{"formula": "MgAg2Pt4", "sg": "C2/m", "xc": "ML-DFT-r2SCAN", "Pugh's ductility index (B/G)": 3.0}
{"formula": "Sc2Os3Ge", "sg": "R-3m", "xc": "ML-DFT-r2SCAN", "Pugh's ductility index (B/G)": 3.1}
{"formula": "Cu(SRuN)2", "sg": "P-1", "xc": "ML-r²SCAN+rVV10", "Pugh's ductility index (B/G)": 2.2}
{"formula": "Ta3V2Mo3", "sg": "P4mm", "xc": "ML-DFT-r2SCAN", "Pugh's ductility index (B/G)": 4.0}
{"formula": "Zn2ZrGa", "sg": "Fm-3m", "xc": "ML-DFT-r2SCAN", "Pugh's ductility index (B/G)": 2.0}
{"formula": "C9H7BrCdN3O2", "sg": "P-1", "xc": "ML-r²SCAN+rVV10", "Pugh's ductility index (B/G)": 2.6}
{"formula": "YSc4Sn5", "sg": "P4/mmm", "xc": "ML-DFT-r2SCAN", "Pugh's ductility index (B/G)": 2.3}
{"formula": "Ag2Nb2S5", "sg": "Pmc21", "xc": "ML-r²SCAN+rVV10", "Pugh's ductility index (B/G)": 2.9}